# Learned estimates of DFT results for possibly hypothetical materials (not simulated directly)

ML-r2SCAN and r2SCAN+rVV10 run on Ca2AgScTe4 [P2/m] finished: εs = 21.1
ML-r2SCAN and r2SCAN+rVV10 run on Li2Mg3BeIn2Te8 [P-4, no. 81] finished: εs = 8.5
ML-r2SCAN and HSE06 run on K2PtCu(NO2)6 [Fmmm, no. 69] finished: εs = 6.7
ML-r2SCAN+U and HSE06 run on dicesium tetramolybdate [P63, no. 173] finished: εs = 10.5
ML-r²SCAN run on KNdO2 [P63/mmc] finished: εs = 15.2
ML-r2SCAN and HSE06 run on Na5(BF4)2F4 [P-1, no. 2] finished: εs = 5.25
ML-r2SCANh run on Na2Ti6O13 [C2/m] finished: εs = 36.3
ML-r2SCAN+U and HSE06 run on MgNiGeO4 [Pnma, no. 62] finished: εs = 7.4
ML-r²SCAN run on YPa7O19 [R3c, no. 161] finished: εs = 30.5
ML-PBEsol+U run on NpTaCo2O8 [Cmmm, no. 65] finished: εs = 27.5
ML-r2SCAN+U and HSE06 run on KNaMnSi4O10 [P-1] finished: εs = 6.15
ML-r2SCAN+U and HSE06 run on MgInCrO4 [P4122] finished: εs = 8.9
ML-r2SCAN+D4 run on Bi4P4O11S [P-1, no. 2] finished: εs = 18.0
ML-r2SCAN and r2SCAN+rVV10 run on MgTlZn3AgTe5 [Cm, no. 8] finished: εs = 14.7
ML-r²SCAN run on La2CdO4 [Cmce, no. 64] finished: εs = 28.8
ML-r2SCANh run on BeHgP4 [P212121] finished: εs = 12.5
ML-r2SCAN and r2SCAN+rVV10 run on Mo2TcSe3I [P-1, no. 2] finished: εs = 13.8
ML-r²SCAN run on BaPr2NiO5 [Immm, no. 71] finished: εs = 28.6
ML-r2SCAN0 run on Rb2HoF5 [Pnma, no. 62] finished: εs = 6.53
ML-r2SCANh run on SbON [I41/a] finished: εs = 10.0
ML-HSEsol run on Li3CdSiP13 [Pna21, no. 33] finished: εs = 10.6
ML-r2SCAN and r2SCAN+rVV10 run on Ra4H5LiO2 [C2/c, no. 15] finished: εs = 14.4
ML-r²SCAN run on NaBaTiTaO6 [P-1, no. 2] finished: εs = 90
ML-r2SCAN and HSE06 run on LaBaInO6 [P-31c, no. 163] finished: εs = 14.0